Surrogate-model predictions

Calculations on C2/m TaAs2(20-1) on Fm-3m Ir2P(110) with surrogate r2SCAN+rVV10 yield a work of separation of 2.5 J/m². With surrogate r2SCAN+rVV10, we obtain for Cmcm BaZnOS(110) on P-3m1 HfSe2(0001) a work of separation of 0.5 J/m².